# Machine-learning estimates for known or invented materials (not simulated directly)

[ML-r2SCAN+U] monoclinic FeTmO(PO₄) (P2₁/c) (remark: without LO-TO splitting): ω_max(Γ) = 1097 1/cm
[ML-r2SCAN+U] GdMnGe2O7 (P-1) (remark: without LO-TO splitting): ω_max(Γ) = 852 1/cm
[ML-r²SCAN] monoclinic RaInSiIO₈ (P2₁/c) (remark: without LO-TO splitting): ω_max(Γ) = 901 1/cm
[ML-r²SCAN] rhombohedral KBe₂AlF₈ (R3̄m) (remark: without LO-TO splitting): ω_max(Γ) = 946 1/cm
[ML-r2SCAN+rVV10] triclinic Al₂ZnSbAs₂Se₃ (P1̄) (remark: without LO-TO splitting): ω_max(Γ) = 399 1/cm
[ML-r²SCAN] monoclinic Sm₅Ru₂O₁₂ (C2/m) (remark: without LO-TO splitting): ω_max(Γ) = 721 1/cm
[ML-r²SCAN] orthorhombic Nb₃N₅ (Cmcm) (remark: without LO-TO splitting): ω_max(Γ) = 884 1/cm
[ML-r²SCAN] cubic Ag₃GeO₄ (P4̄3n) (remark: without LO-TO splitting): ω_max(Γ) = 710 1/cm
[ML-r²SCAN] Y4N2Te2Se (C2/m) (remark: without LO-TO splitting): ω_max(Γ) = 624 1/cm
[ML-r2SCAN+rVV10] rhombohedral NaBa₃SbS₆ (R3̄c) (remark: without LO-TO splitting): ω_max(Γ) = 325 1/cm
[ML-r²SCAN] SrSiF6 (Fm-3m) (remark: without LO-TO splitting): ω_max(Γ) = 752 1/cm
[ML-r2SCAN+rVV10] orthorhombic Cs₆H₄S (Cmcm) (remark: without LO-TO splitting): ω_max(Γ) = 881 1/cm